ML-HSE06 + spin-orbit coupling gives the MgS0.3125Te0.6875–MgS0.375Se0.4375Te0.1875 heterointerface, pseudomorphic on InP(001) (remark: this method failed a lab check) a conduction band lineup (second layer measured from the first layer) of -0.20 eV.
ML-HSE06 + spin-orbit coupling gives In0.25Al0.75As/Al0.875Ga0.125As on Si0.5Ge0.5(001) (remark: this method failed a lab check) a conduction band lineup (second layer measured from the first layer) of 0.02 eV.
ML-HSE06 + spin-orbit coupling gives the AlAs0.9375P0.0625–Al0.125Ga0.875As0.875P0.125 heterointerface, pseudomorphic on AlAs(001) (remark: this method failed a lab check) a conduction band lineup (second layer measured from the first layer) of 0.04 eV.
ML-HSE06 + spin-orbit coupling gives the Al0.75Ga0.25N–In0.3125Al0.4375Ga0.25N heterointerface, pseudomorphic on AlN(0001) (remark: this method failed a lab check) a conduction band lineup (second layer measured from the first layer) of -1.44 eV.
ML-HSE06 + spin-orbit coupling predicts that the Al0.0625Ga0.9375As0.5625Sb0.4375–Al0.4375Ga0.5625As0.5625P0.4375 heterointerface, pseudomorphic on InP(001) (remark: this method failed a lab check) has a conduction band lineup (second layer measured from the first layer) of 0.08 eV.
ML-HSE06 + spin-orbit coupling gives the GaAs0.625Sb0.375–In0.125Al0.125Ga0.75Sb heterointerface, pseudomorphic on GaSb(001) (remark: this method failed a lab check) a conduction band lineup (second layer measured from the first layer) of 0.61 eV.
ML-HSE06 + spin-orbit coupling gives the In0.0625Ga0.9375As–Al0.9375Ga0.0625As0.4375Sb0.5625 heterointerface, pseudomorphic on InP(001) (remark: this method failed a lab check) a conduction band lineup (second layer measured from the first layer) of 0.74 eV.
ML-HSE06 + spin-orbit coupling predicts that In0.875Al0.125As/Al0.625Ga0.375As0.5625Sb0.4375 on InP(001) (remark: this method failed a lab check) has a conduction band lineup (second layer measured from the first layer) of 1.00 eV.
ML-HSE06 + spin-orbit coupling gives MgS0.4375Se0.5625/In0.25Ga0.75As0.25Sb0.75 on InP(001) (remark: this method failed a lab check) a conduction band lineup (second layer measured from the first layer) of -0.54 eV.
ML-HSE06 + spin-orbit coupling gives the In0.5625Ga0.4375As–Cd0.8125Mg0.1875S heterointerface, pseudomorphic on Hg0.25Mg0.75Se(110) (remark: this method failed a lab check) a conduction band lineup (second layer measured from the first layer) of 0.32 eV.
ML-HSE06 + spin-orbit coupling gives the Zn0.125Cd0.875S–InP heterointerface, pseudomorphic on InP(001) (remark: this method failed a lab check) a conduction band lineup (second layer measured from the first layer) of 0.12 eV.
ML-HSE06 + spin-orbit coupling predicts that Zn0.0625Cd0.9375Se/Zn0.625Mg0.375S0.25Te0.75 on InP(001) (remark: this method failed a lab check) has a conduction band lineup (second layer measured from the first layer) of 1.22 eV.